Rough figures, taken from calculations and perturbed at random.

The entry for a gallium–scandium defect pair (GaHf–ScHf) in ZrHfO4 (Pc, no. 7, an ordered alloy) records the approximate r2SCAN metastable transition level above valence band (-1/-2) as about 0.60 eV.
Next is Fe replacing Al or Ga at the interface of AlN grown on GaN(0001) (2.85×10¹⁴ per cm²), where approximate HSE06 puts the partition energy (inside AlN less inside GaN) at 0.01 eV.
With approximate r2SCAN+rVV10 with HSE06 band edges, the hole barrier from the lower sheet into the upper for GaSe on MoSeS (remark: this method failed a lab check: barrier for holes) is about 0.34 eV.
For diffusion of interstitial hafnium in Al2O3 (C2/m, no. 12, θ-phase, +4 charge state) (remark: The lowest form distorts the whole of the smaller supercell, so paths through it had only the larger one's lighter search; In r2SCAN a form with the displaced host atom further from the guest, or the host further rearranged, lies up to 0.3 eV below the lowest compact form), the approximate r2SCAN upper bound on the migration barrier (in all three dimensions) is 3.04 eV.
The approximate r2SCAN+rVV10 with HSE06 band edges value of the hole barrier from the lower sheet into the upper for Mo0.5W0.5S2 on GeI2 (remark: this method failed a lab check: barrier for holes) is about -0.2 eV.
For the binding energy (positive if they attract) (between neutral defects) of N on O's site next to a vacancy of Y in cubic Y2O3 (Ia-3), approximate HSE06 yields about 4.3 eV.
The entry for a carbon–magnesium defect pair (CN–MgB) in BN (F-43m, no. 216) records the approximate HSE06 transition level above valence band (+1/0) as 0.13 eV.
The transition level above valence band (-1/-3) obtained with approximate HSE06 for a boron–tin defect pair (BSi–SnSi) in α-quartz SiO2 (remark: the host may rearrange around B_Si–Sn_Si(-3); B_Si–Sn_Si(-3) may not be converged) is 7.39 eV.
For a system consisting of the ML phosphorene/Sc(10-10) interface (remark: the sheet didn't stay whole), the approximate r2SCAN+rVV10 unrelaxed work of separation is about 5.8 J/m².
The value we adopt for the approximate r2SCAN+rVV10 with HSE06 band edges hole barrier from the lower sheet into the upper of PtTeS on PtTe2 (remark: unreliable, as it has next to no gap; this method failed a lab check: barrier for holes) is about 1.72 eV.
The approximate HSE06 data give the migration barrier (within the (0 0 1) plane) for diffusion of silicon-site aluminum via silicon vacancies in SiC (P63mc, no. 186, 4H, -1 charge state, unpaired electrons: 2) as about 5.30 eV.
In approximate r2SCAN, the transition level above valence band (+1/0) associated with Cl on O's site next to Zn on Al's site in alpha-Al2O3 (R-3c) is 0.26 eV.
The approximate HSE06 functional places the metastable transition level below conduction band (+1/0) for a magnesium–nitrogen defect pair (MgHf–NO) in ZrHfO4 (Pc, no. 7, an ordered alloy) (remark: the host may rearrange around Mg_Hf–N_O(0)) at 3.06 eV.
Modelling Te replacing As at the interface between Al0.5Ga0.5As and the GaAs(001) substrate (1.56×10¹⁴ per cm²) with approximate r2SCAN, one finds that the energy relative to the main interface site (in place of As, in the seventh atomic layer of GaAs) is about -0.05 eV.
The short answer is that the approximate r2SCAN+rVV10 work of separation for a Pm-3m LaPb3(110)/P4/nmm LaCuOSe(100) stack (remark: this method failed a lab check: work of separation) is about 0.81 J/m².
